Output of a DFT surrogate for real and hypothetical materials

V$_{3}$Pt contact on Si (110)
functional: ML-r2SCAN
interface energy per unit area: 0.44 J/m²

Os contact on AlGaN$_{2}$ (10$\bar{1}$0)
functional: ML-r2SCAN
interface energy per unit area: 3.47 J/m²

ZrIr$_{2}$ contact on AlGaN$_{2}$ (000$\bar{1}$)
functional: ML-r2SCAN
interface energy per unit area: 1.22 J/m²

V contact on ZnTe (110)
functional: ML-r2SCAN
interface energy per unit area: 0.90 J/m²

NiSi2 on ZnO(0001)
functional: ML-r2SCAN
interface energy per unit area: -1.59 J/m²

TaIr3 on β-Ga2O3(001)
functional: ML-r2SCAN
interface energy per unit area: 2.20 J/m²

Mg2Y on Si(111)
functional: ML-r2SCAN
interface energy per unit area: -0.18 J/m²

HfB$_{2}$ contact on BP (001)
functional: ML-r2SCAN
interface energy per unit area: 2.48 J/m²

ZrRh$_{3}$ contact on InAlP$_{2}$ (110)
functional: ML-r2SCAN
interface energy per unit area: -0.20 J/m²

HfIr3 on Si(001), with segregated Sb
functional: ML-r2SCAN
interface energy per unit area: 0.09 J/m²

ScB$_{2}$ contact on β-Ga$_{2}$O$_{3}$ (001)
functional: ML-r2SCAN
interface energy per unit area: -1.56 J/m²

YAg contact on GaN (000$\bar{1}$)
functional: ML-r2SCAN
interface energy per unit area: 0.22 J/m²

VH$_{2}$ contact on AlGaN$_{2}$ (0001)
functional: ML-r2SCAN
interface energy per unit area: 0.49 J/m²

YAu contact on H-terminated diamond (001)
functional: ML-r2SCAN
interface energy per unit area: 1.15 J/m²

TiAl on β-Ga2O3(010)
functional: ML-r2SCAN
interface energy per unit area: -2.10 J/m²

Zr2Ag on AlN(000-1)
functional: ML-r2SCAN
interface energy per unit area: 1.55 J/m²